K3NaSe2 in Ibam, (211) surface, from the bulk band edges / ML-HSE06 hybrid DFT / VBM depth below vacuum 3.94 eV